{"formula": "junction between Sr0.5Ca0.5TiO3 and AgTaO3 on CaTiO3(001)", "xc": "an ML model of a dielectric-dependent hybrid + spin-orbit coupling", "remark": "this method failed a lab check", "hole barrier from the first layer into the second [eV]": -0.7}
{"formula": "junction between β-Al1.25In0.5Ga0.25O3 and β-Al0.25In0.25Ga1.5O3 on β-Al1.5In0.5O3(−201)", "xc": "an ML model of a dielectric-dependent hybrid + spin-orbit coupling", "remark": "this method failed a lab check", "hole barrier from the first layer into the second [eV]": 0.0}
{"formula": "Sr0.5Pb0.5Zr0.25Sn0.75O3/Sr0.5Pb0.5SnO3 on BaSnO3(001)", "xc": "an ML model of a dielectric-dependent hybrid + spin-orbit coupling", "remark": "this method failed a lab check", "hole barrier from the first layer into the second [eV]": 0.1}
{"formula": "K0.5Ag0.5TaO3/SrHfTe3 on BiScO3(001)", "xc": "an ML model of a dielectric-dependent hybrid + spin-orbit coupling", "remark": "this method failed a lab check", "hole barrier from the first layer into the second [eV]": -0.2}
{"formula": "junction between PbZr0.25Ti0.75O3 and LaGa0.5In0.5O3 on K0.5Na0.5Nb0.5Sb0.5O3(001)", "xc": "an ML model of a dielectric-dependent hybrid + spin-orbit coupling", "remark": "this method failed a lab check", "hole barrier from the first layer into the second [eV]": 1.1}
{"formula": "junction between BaTiO3 and K0.5Na0.5Nb0.5Sb0.5O3 on LaScO3(001)", "xc": "an ML model of a dielectric-dependent hybrid + spin-orbit coupling", "remark": "this method failed a lab check", "hole barrier from the first layer into the second [eV]": 0.5}
{"formula": "junction between β-Al0.5In0.5GaO3 and β-Al1.25Ga0.75O3 on β-Al1.5In0.25Ga0.25O3(001)", "xc": "an ML model of a dielectric-dependent hybrid + spin-orbit coupling", "remark": "this method failed a lab check", "hole barrier from the first layer into the second [eV]": 0.5}
{"formula": "junction between Ba0.5Sr0.5TiO3 and BaTiO3 on SrZr0.5Ti0.5O3(001)", "xc": "an ML model of a dielectric-dependent hybrid + spin-orbit coupling", "remark": "this method failed a lab check", "hole barrier from the first layer into the second [eV]": 0.0}
{"formula": "junction between BiGa0.75Sc0.25O3 and KNbO3 on LaScO3(001)", "xc": "an ML model of a dielectric-dependent hybrid + spin-orbit coupling", "remark": "this method failed a lab check", "hole barrier from the first layer into the second [eV]": 0.5}
{"formula": "junction between β-Ga2O3 and β-Al0.75In0.5Ga0.75O3 on β-Al1.25In0.5Ga0.25O3(−201)", "xc": "an ML model of a dielectric-dependent hybrid + spin-orbit coupling", "remark": "this method failed a lab check", "hole barrier from the first layer into the second [eV]": -0.3}
{"formula": "junction between SrZr0.75Hf0.25O3 and LaScO3 on GdScO3(001)", "xc": "an ML model of a dielectric-dependent hybrid + spin-orbit coupling", "remark": "this method failed a lab check", "hole barrier from the first layer into the second [eV]": -0.5}
{"formula": "junction between β-Ga2O3 and β-AlGaO3 on β-Al0.75Ga1.25O3(010)", "xc": "an ML model of a dielectric-dependent hybrid + spin-orbit coupling", "remark": "this method failed a lab check", "hole barrier from the first layer into the second [eV]": 0.0}
{"formula": "junction between Ba0.5Pb0.5Zr0.5Sn0.5O3 and Ba0.5Ca0.5Zr0.25Hf0.75O3 on SrZr0.5Ti0.5O3(001)", "xc": "an ML model of a dielectric-dependent hybrid + spin-orbit coupling", "remark": "this method failed a lab check", "hole barrier from the first layer into the second [eV]": 0.8}
{"formula": "junction between PbTiO3 and KNb0.75Sb0.25O3 on NdGaO3(001)", "xc": "an ML model of a dielectric-dependent hybrid + spin-orbit coupling", "remark": "this method failed a lab check", "hole barrier from the first layer into the second [eV]": 1.5}
{"formula": "junction between Ba0.5Sr0.5Hf0.25Sn0.75O3 and YSc0.5Lu0.5O3 on KTaO3(001)", "xc": "an ML model of a dielectric-dependent hybrid + spin-orbit coupling", "remark": "this method failed a lab check", "hole barrier from the first layer into the second [eV]": -1.0}
{"formula": "junction between LaAl0.75Sc0.25O3 and PbZr0.25Ge0.75O3 on NdAlO3(001)", "xc": "an ML model of a dielectric-dependent hybrid + spin-orbit coupling", "remark": "this method failed a lab check", "hole barrier from the first layer into the second [eV]": -0.9}